Predictions of a model fitted to DFT for known or invented materials (not simulated directly)

crystal	space group	system	theory	remark	(+1/0) level relative to the valence band maximum [eV]
Ca2PtS4	Pbam	missing S atom (V_{S})	ML-HSE06	further charges may be stable	0.62